Properties predicted by machine learning for materials that may not exist:

cubic germanium (110) on cubic cadmium sulfide (110) by ML-r²SCAN+rVV10 with HSE06 band edges -> ΔE$_v$ (Ge relative to CdS) 2.09 eV
RhLu on amorphous Al2O3 by ML-r2SCAN meta-GGA (remark: a learned potential made the glass; this method failed a lab check) -> EWF 3.65 eV
tetragonal magnesium lanthanum indium nitride (Mg$_2$LaInN) in P4/mmm, no. 123 by ML-r²SCAN+rVV10 -> modulus of rigidity (G) 44.9 GPa
monoclinic copper titanium tantalum oxide (CuTiTaO$_5$) in C2/m, no. 12 by ML-r2SCAN meta-GGA -> hole eff. mass 8.9 m_0
titanium monoantimonide/zinc sulfide (001) Schottky junction by ML-r²SCAN with HSE06 band edges (remark: this method failed a lab check) -> barrier height Φ$_{Bn}$ 1.01 eV
largely disordered LuZn on amorphous alumina, with 7 O/nm² at the interface by ML-r2SCAN meta-GGA (remark: a learned potential made the glass) -> unrelaxed W$_{ad}$ 3.57 J/m^2
monoclinic calcium pentafluoroaluminate (CaAlF$_5$) in P2$_1$/c, no. 14 by ML-r²SCAN+U -> modulus of rigidity (G) 35.6 GPa
tetragonal intermetallic V$_{14}$Sn$_3$Pb$_3$ in I$\bar{4}$, no. 82 by ML-r2SCAN meta-GGA -> bare plasma frequency ω$_{pl}$ 1.04 eV
film of cubic Co$_2$MnSi (111) on C-type lutetium pyrosilicate (110) by ML-r²SCAN+rVV10 (remark: this method failed a lab check) -> separation work 1.52 J/m^2
rhombohedral intermetallic KIn$_4$ in R$\bar{3}$m, no. 166 by ML-r²SCAN+rVV10 -> modulus of rigidity (G) 12.5 GPa
a-Te$_{0.69}$Ge$_{0.25}$Se$_{0.06}$ by ML-r²SCAN+rVV10 (remark: a learned potential made the glass) -> ΔE$_{form}$ 0.05 eV per atom
orthorhombic Be$_3$SiPS$_2$Cl$_3$ in Cmcm, no. 63 by ML-r²SCAN+rVV10 -> hole eff. mass 1.09 m_0
trigonal sodium terbium fluoride (NaTbF$_4$) in P3m1, no. 156, (01$\bar{1}$1) face by ML-r2SCAN meta-GGA -> γ$_{surf}$ 0.57 J/m^2
åkermanite-type Ba$_2$CoGe$_2$O$_7$ by ML-HSE06 hybrid DFT -> high-frequency relative permittivity 3.04
monoclinic Y$_2$MoO$_6$ (100) on trigonal zirconium disulfide (0001) by ML-r²SCAN+rVV10 with HSE06 band edges -> ΔE$_v$ (Y$_2$MoO$_6$ relative to ZrS$_2$) -0.38 eV
Rb2AuGaH6 in Cm by ML-r2SCAN meta-GGA -> effective mass of electrons 0.74 m_0
tetragonal intermetallic ScZn (001) in P4/nmm, no. 129 by ML-RPBE -> energy of adsorption of OH (GGA-RPBE) -1.33 eV
a-Ge$_{0.49}$Y$_{0.3}$Ta$_{0.21}$O$_{1.96}$ by ML-r²SCAN+rVV10 (remark: a learned potential made the glass) -> density (d) 5.47 g/cc
monoclinic In$_3$PTe$_3$ (010) in Cc, no. 9 by ML-r2SCAN meta-GGA -> valence band maximum below the vacuum level 5.19 eV
InP/In0.3125Al0.6875As on GaP(001) by ML-HSE06+SOC (remark: this method failed a lab check) -> ΔE$_v$ (InP relative to In$_{0.3125}$Al$_{0.6875}$As) -0.09 eV
rhombohedral palladium aluminum oxide (PdAlO$_2$) in R$\bar{3}$m, no. 166, (0001) face by ML-r2SCAN meta-GGA -> vacuum work function 4.86 eV
orthorhombic intermetallic V$_6$GaSn in Amm2, no. 38 by ML-r2SCAN meta-GGA -> heat of formation -0.17 eV per atom
monoclinic sodium chromium technetium oxide (Na$_2$CrTcO$_6$) in P2$_1$/c, no. 14 by ML-HSE06 hybrid DFT -> predicted band gap E$_g$ 1.56 eV
tetragonal lithium yttrium zinc sulfide (LiYZn$_2$S$_4$) in P4$_2$/nmc, no. 137 by ML-r²SCAN+rVV10 -> hole eff. mass 0.92 m_0
monoclinic magnesium scandium nitride (Mg$_3$ScN$_3$) in P2/m, no. 10, at 300 K by ML-r2SCAN meta-GGA -> k$_L$ (no isotope scattering) 7.5 W m⁻¹ K⁻¹
Ta8Nb7MnC16 in P-1 by ML-r2SCAN meta-GGA -> heat of formation -0.58 eV per atom
Rh2Be in I4/mmm, (001) surface by ML-r2SCAN meta-GGA -> vacuum work function 4.76 eV
Hf3Ge2 on N-terminated diamond(001) by ML-r²SCAN with HSE06 band edges (remark: this method failed a lab check) -> barrier height Φ$_{Bn}$ 3.47 eV
rhombohedral strontium metasilicate (SrSiO$_3$) in R$\bar{3}$m, no. 166, Cl$_{\mathrm{O}}$ by ML-r²SCAN with HSE06 band edges (remark: further charges may be stable) -> (0/+) charge transition level above the VBM 5.49 eV
rhombohedral intermetallic LaY$_2$Cu$_9$ (0001) in R$\bar{3}$m, no. 166 by an ML model of the study of adsorption in HSE06 (starting from r²SCAN's structures) -> adsorption energy E$_{ads}$ of COOH calculated with the HSE06 hybrid functional -1.82 eV
triclinic LiZnHgAs$_4$P$_3$ in P$\bar{1}$, no. 2 by ML-HSE06 hybrid DFT -> predicted band gap E$_g$ 1.37 eV
amorphous W54Ge24In17Si5 oxide by ML-r²SCAN+rVV10 (remark: a learned potential made the glass) -> density (d) 5.19 g/cc